| compound | space group | functional | result |
|---|---|---|---|
| (310) tetragonal Nb4CN4 surface | I4/m, No. 87 | ML-RPBE | E_ad of N using RPBE -0.20 eV |
| (131) orthorhombic Co3CrB2 surface | Fmm2, No. 42 | ML-DFT-r2SCAN | DFT-r2SCAN CO adsorption energy -2.23 eV |
| (001) monoclinic Re2TaSc6 surface | C2/m, No. 12 | ML-RPBE | E_ad of H using RPBE -0.87 eV |
| (001) tetragonal Zn3Fe4 surface | I4/mmm, No. 139 | an ML model of the study of adsorption in HSE06+D4 (starting from r2SCAN's structures) | E_ads(O) from HSE06+D4 0.29 eV |
| (11-21) hexagonal ZnNiGa surface | P-62m, No. 189 | ML-RPBE | E_ads of N2 (RPBE) 0.67 eV |
| (130) tetragonal WYBa2O6 surface | P42/m, No. 84 | ML-DFT-r2SCAN | r2SCAN-calculated fluorine adsorption energy ΔE_F -2.84 eV |
| (010) orthorhombic LaMg3Na surface | Amm2, No. 38 | ML-RPBE | E_ad of N using RPBE -1.53 eV |
| (010) orthorhombic Fe3P3Rh2 surface | Pmm2, No. 25 | ML-RPBE | E_ad of H using RPBE -0.27 eV |